Crystal & Space group & System & Method & Surface energy σ [J m⁻²] \\
\hline
Ti4BaO6 & P4/mmm, #123 & (201) slab & ML-r²SCAN & 1.3 \\
Na3ZnTaO5 & P-1 & (-113) surface & ML-r2SCAN+rVV10 & 0.9 \\
Ga2Ca2Ge & C2/m, #12 & (100) slab & ML-r²SCAN & 0.8 \\
Ga3Co2Ca3 & Cmcm, #63 & (010) slab & ML-r²SCAN & 0.6 \\
Sr2Mg3B3Rh7 & I4/mmm, #139 & (112) slab & ML-r²SCAN & 1.4 \\
Zr2ScP2 & P4/mbm, #127 & (001) slab & ML-GGA-PBEsol & 1.8 \\
FeGdS3 & Pnma, #62 & (121) slab & ML-r2SCAN+U & 0.6 \\
Sn7Be8TiAs16 & I-4, #82 & (112) slab & ML-r²SCAN & 0.9 \\